Surrogate-model predictions

Calculations on Fm-3m Ag(100) on P4/mmm MnPt(001) with estimated r2SCAN+rVV10 yield an interfacial work of separation of 3.28 J m⁻².
Calculations on cubic VTc(100) deposited on orthorhombic copper antimony disulfide (001) with estimated r2SCAN+rVV10 (remark: this method failed a lab check: work of separation) yield an interfacial work of separation of 3.57 J m⁻².
With estimated r2SCAN+rVV10, we obtain for Cmcm CrB(111) on Fm-3m PbS(100) (remark: this method failed a lab check: work of separation) an interfacial work of separation of 1.53 J m⁻².
Calculations on hexagonal YCu5(10-10) deposited on cubic gold(111) with estimated r2SCAN+rVV10 yield an interfacial work of separation of 3.11 J m⁻².
Calculations on cubic ZrIr3(110) deposited on hexagonal scandium diboride (10-11) with estimated r2SCAN+rVV10 yield an interfacial work of separation of 4.62 J m⁻².
With estimated r2SCAN+rVV10, we obtain for P63/mmc Dy(0001) on Im-3m Cs(110) an interfacial work of separation of 0.57 J m⁻².
With estimated r2SCAN+rVV10, we obtain for trigonal magnesium chloride (0001) deposited on tetragonal potassium uranate (001) an interfacial work of separation of 0.22 J m⁻².
Calculations on cubic gallium antimonide (110) deposited on rhombohedral RbLaS2(0001) with estimated r2SCAN+rVV10 yield an interfacial work of separation of 0.19 J m⁻².
Calculations on cubic palladium(100) deposited on cubic zinc thioaluminate (100) with estimated r2SCAN+rVV10 (remark: this method failed a lab check: work of separation) yield an interfacial work of separation of 2.09 J m⁻².
With estimated r2SCAN+rVV10, we obtain for tetragonal zirconia(001) deposited on tetragonal Cu2ZnSiTe4(001) an interfacial work of separation of 0.55 J m⁻².
With estimated r2SCAN+rVV10, we obtain for cubic LaPt2(111) deposited on hexagonal Ti3Se4(10-10) an interfacial work of separation of 2.18 J m⁻².
With estimated r2SCAN+rVV10, we obtain for cubic niobium(110) deposited on orthorhombic platinum dioxide (100) (remark: this method failed a lab check: work of separation) an interfacial work of separation of 5.59 J m⁻².
With estimated r2SCAN+rVV10, we obtain for hexagonal Ti2AlN(10-10) deposited on tetragonal indium(110) an interfacial work of separation of 1.62 J m⁻².
With estimated r2SCAN+rVV10, we obtain for Hf(0001) on KBr(110) (rock salt structure) (remark: this method failed a lab check: a work of adhesion's change between two substrates) an interfacial work of separation of 0.73 J m⁻².
Calculations on cubic tantalum(100) deposited on cubic silver iodide (100) with estimated r2SCAN+rVV10 (remark: this method failed a lab check: work of separation) yield an interfacial work of separation of 1.8 J m⁻².
With estimated r2SCAN+rVV10, we obtain for hexagonal magnesium(10-10) deposited on 4H silicon carbide (10-10) (remark: this method failed a lab check: work of separation) an interfacial work of separation of 2.5 J m⁻².
Calculations on orthorhombic V6Si5(011) deposited on rhombohedral Ba3As2O8(01-12) with estimated r2SCAN+rVV10 (remark: this method failed a lab check: work of separation) yield an interfacial work of separation of 1.02 J m⁻².
Calculations on cubic LaZn(110) deposited on cubic silver(110) with estimated r2SCAN+rVV10 yield an interfacial work of separation of 2.13 J m⁻².
With estimated r2SCAN+rVV10, we obtain for P63/mmc K3P(0001) on R-3 MgPdF6(0001) an interfacial work of separation of 2.4 J m⁻².
With estimated r2SCAN+rVV10, we obtain for cubic thorium monotelluride (111) deposited on tetragonal cadmium diarsenide (110) (remark: this method failed a lab check: work of separation) an interfacial work of separation of 1.99 J m⁻².
With estimated r2SCAN+rVV10, we obtain for Ta(110) on VC(001) (rock salt structure) (remark: this method has passed no lab check, and failed one on pairs that react) an interfacial work of separation of 4.62 J m⁻².
With estimated r2SCAN+rVV10, we obtain for orthorhombic V6Si5(010) deposited on cubic aluminum(111) an interfacial work of separation of 3.1 J m⁻².
Calculations on P6/mmm ThNi2(0001) on Pbcn W2C(101) with estimated r2SCAN+rVV10 yield an interfacial work of separation of 4.75 J m⁻².
With estimated r2SCAN+rVV10, we obtain for tetragonal TiGa3(112) deposited on tetragonal NbGa3(001) an interfacial work of separation of 3.14 J m⁻².
Calculations on cubic YPd3(110) deposited on tetragonal Ba3In2O6(001) with estimated r2SCAN+rVV10 (remark: this method failed a lab check: work of separation) yield an interfacial work of separation of 1.35 J m⁻².
Calculations on Pm-3m RuAl(110) on P42/mnm CrO2(110) with estimated r2SCAN+rVV10 yield an interfacial work of separation of 2.35 J m⁻².
Calculations on hexagonal zirconium monotelluride (10-10) deposited on cubic Mo3Ge(100) with estimated r2SCAN+rVV10 yield an interfacial work of separation of 1.73 J m⁻².
With estimated r2SCAN+rVV10, we obtain for cubic trivanadium silicide (111) deposited on orthorhombic gallium(001) an interfacial work of separation of 3.6 J m⁻².
Calculations on Ag(111) on TiAl-ended Ti3AlC(111) (antiperovskite structure) with estimated r2SCAN+rVV10 (remark: this method has passed no lab check, and failed one on pairs that react) yield an interfacial work of separation of 2.82 J m⁻².
Calculations on hexagonal Ti2AlN(0001) deposited on hexagonal V2GaC(0001) with estimated r2SCAN+rVV10 yield an interfacial work of separation of 5.86 J m⁻².
With estimated r2SCAN+rVV10, we obtain for cubic LiTl(110) deposited on orthorhombic barium bromide (100) (remark: this method failed a lab check: work of separation) an interfacial work of separation of 0.54 J m⁻².
With estimated r2SCAN+rVV10, we obtain for cubic indium phosphide (110) deposited on hafnium oxide (110) (Pca2_1) an interfacial work of separation of 0.87 J m⁻².